Machine-learning estimates for possibly hypothetical materials (not simulated directly):

[ML-r2SCAN and HSE06] B3AsO6 [Cc]: total integrated IR intensity = 10808 km/mol